Surrogate-model predictions

cubic Li$_{2}$Se(110) with a cubic TiN(100) overlayer by estimated r2SCAN+rVV10 (remark: this method failed a lab check: work of separation) → work of separation 0.68 J/m²
tetragonal ZrO$_{2}$(001) with a tetragonal Pa(110) overlayer by estimated r2SCAN+rVV10 (remark: this method failed a lab check: work of separation) → work of separation 2.36 J/m²